Learned estimates of DFT results for possibly hypothetical materials (not simulated directly).

At the ML model of a dielectric-dependent hybrid + spin-orbit coupling level, β-Al0.75In0.5Ga0.75O3/β-Al0.5Ga1.5O3 on β-AlGaO3(−201) (remark: this method failed a lab check) shows a conduction band offset (β-Al0.5Ga1.5O3 relative to β-Al0.75In0.5Ga0.75O3) of 0.27 eV.
According to ML-r2SCAN+U, Ca6Co5O15 (No. 5) has a shear modulus of 61 GPa.